Calculated results with some random noise added

| formula | symmetry | system | method | remark | result |
|---|---|---|---|---|---|
| rhombohedral LaAlO3 | - | one Ca atom in place of a host La atom paired with the N-on-O substitution at nearest-neighbour distance | approximate HSE06 | the host may rearrange around Ca_La–N_O(+1); the host may rearrange around N_O(+2) | binding energy (positive if they attract) (Ca_La(-1) + N_O(+2) → Ca_La–N_O(+1)) 1.01 eV |
| corundum (Al2O3) | - | substitutional carbon on the oxygen sublattice next to lanthanum in place of one aluminum atom | approximate HSE06 | C_O–La_Al(-2) has rearranged away from the named sites | binding energy associated with C_O(-2) + La_Al(0) → C_O–La_Al(-2) 0.45 eV |
| CuAu-I ordered InGaAs2 | P-4m2 | Si on In's site next to Si on In's site, an ordered alloy | approximate HSE06 | - | binding energy of the +2 complex -0.66 eV |
| zinc-blende GaSb | F-43m | Ga on Sb's site next to interstitial H | approximate HSE06 | - | reaction energy gain for Ga_Sb(-2) + H_i(+1) → Ga_Sb–H_i(-1) 1.14 eV |